Surrogate-model predictions for materials that may not exist.

## aluminum vanadium iodide Al₂V₈I₁₅ in C2/c, (203̄)-oriented surface
ML-DFT-r2SCAN results
surface formation energy: 0.09 J/m²

## hafnium nitride contact to gallium antimonide (110)
ML-DFT-r2SCAN results
interfacial energy σ: 1.21 J/m²

## HgGe₂O₅ in C2/c
ML-DFT-r2SCAN results
heat of formation: -1.42 eV per atom

## amorphous Ta₀.₆₇Si₀.₁₈Al₀.₀₈Zr₀.₀₇Ox
ML-DFT-r2SCAN results
remark: a learned potential made the glass
static dielectric constant: 13.6

## tin niobium telluride Sn₂Nb₃Te₅ in Pm3̄m
ML-DFT-r2SCAN results
estimated VBM–CBM gap: 0.00 eV

## Dy6NbSi4Pd5Au6 in I4/mmm
ML-DFT-r2SCAN results
remark: 4f levels left out
estimated VBM–CBM gap: 0.00 eV

## amorphous Sb₀.₄₆Se₀.₄₂Te₀.₁₂
ML-r²SCAN+rVV10 results
remark: a learned potential made the glass
density: 5.47 g/cm³

## Na₅WSbS₈ in P4̄, Sb-site Si
ML-r²SCAN+rVV10 with HSE06 band edges results
remark: further charges may be stable
(+/0) donor level above the valence band: 0.66 eV